# ML estimates for materials that may not exist (not calculations)

With ML-r2SCAN, we obtain for KBi2PH4C2O9 [P-1] a r2SCAN-calculated ε_inf of 3.3. With ML-r²SCAN+U and HSE06, we obtain for MgFeGaO4 [P4122] an electronic part of the relative permittivity (ε_el) of 3.9. With ML-r2SCAN, we obtain for YCoHfN3 [Pmmn] an electronic part of the relative permittivity (ε_el) of 12. Calculations on ZrV2O7 (zirconium vanadate) [Cmcm] with ML-r2SCAN yield a r2SCAN-calculated ε_inf of 3.9. With ML-r2SCAN, we obtain for BaZr4O9 [Pmmn] an electronic part of the relative permittivity (ε_el) of 4.4. Calculations on Pb2LaRhS5 [Cmc21] with ML-HSE06 yield an electronic part of the relative permittivity (ε_el) of 10. Calculations on KAsF4 [P21] with ML-r2SCAN yield an electronic part of the relative permittivity (ε_el) of 2.1. With ML-r2SCAN, we obtain for AgMgBS3 [Cc] a r2SCAN-calculated ε_inf of 5.2. Calculations on ZnHgO2 [R-3m] with ML-r²SCANh yield an electronic part of the relative permittivity (ε_el) of 5.3. With ML-r²SCANh, we obtain for GaInO3 [C2/m] an electronic part of the relative permittivity (ε_el) of 3.7. Calculations on Na2BaNb2O7 [Imm2] with ML-r2SCAN yield a r2SCAN-calculated ε_inf of 4.4. Calculations on La4N2O3 [C2/c] with ML-r²SCAN and r²SCAN+rVV10 yield an electronic part of the relative permittivity (ε_el) of 5.5. Calculations on CuTcO4 [I-4] with ML-r²SCAN+U and HSE06 yield an electronic part of the relative permittivity (ε_el) of 4.0. With ML-r²SCAN and r²SCAN+rVV10, we obtain for AgGaSe2 (silver gallium selenide) [I-42d] an electronic part of the relative permittivity (ε_el) of 7.8. With ML-r2SCAN, we obtain for orthorhombic perovskite sodium magnesium fluoride a r2SCAN-calculated ε_inf of 1.9. With ML-r2SCAN, we obtain for GdBi3O6 [P-4] a r2SCAN-calculated ε_inf of 5.2. With ML-r2SCAN, we obtain for CsAu(N3)4 [C2/c] a r2SCAN-calculated ε_inf of 3.3. Calculations on Sr2CuPb2O7 [P212121] with ML-r²SCAN and HSE06 yield an electronic part of the relative permittivity (ε_el) of 4.7. With ML-PBEsol, we obtain for Rb2NaAsO4 [P21/m] an electronic part of the relative permittivity (ε_el) of 2.7. With ML-r2SCAN, we obtain for Ag2GaAlO4 [P-3m1] an electronic part of the relative permittivity (ε_el) of 5.5. With ML-r2SCAN, we obtain for Rb3AuSn4 [Pmmn] an electronic part of the relative permittivity (ε_el) of 9. With ML-HSE06, on the structure from r²SCAN+U, we obtain for PmP2O6Br [P-1] a high-frequency dielectric constant (HSE06) of 2.8. With ML-r2SCAN, we obtain for LaOF (lanthanum oxyfluoride) [I-4] a r2SCAN-calculated ε_inf of 3.5. With ML-HSE06, we obtain for BaSrCa2As2SO4 [P-1] an electronic part of the relative permittivity (ε_el) of 4.6. With ML-r2SCAN, we obtain for Li3NbO4 [C2/m] an electronic part of the relative permittivity (ε_el) of 3.9. Calculations on K3Ag(SCN)4 [P21/c] with ML-r²SCANh yield an electronic part of the relative permittivity (ε_el) of 2.8. With ML-r2SCAN, we obtain for Co(AsCl6)Cl [Imma] an electronic part of the relative permittivity (ε_el) of 3.6. With ML-r2SCAN, we obtain for LaScO3 (lanthanum scandate) [Cmcm] an electronic part of the relative permittivity (ε_el) of 4.5. With ML-r2SCAN, we obtain for V2SiO6 [C2/m] a r2SCAN-calculated ε_inf of 5.0. With ML-PBEsol+U, we obtain for Mg2Mn9CuH16F8 [C2/c] an electronic part of the relative permittivity (ε_el) of 4.2. With ML-r2SCAN, we obtain for Ca3Y3Nb2P4O21 [P2221] an electronic part of the relative permittivity (ε_el) of 3.5. With ML-r2SCAN, we obtain for RbFrAgSeCl [P4/nmm] a r2SCAN-calculated ε_inf of 4.0.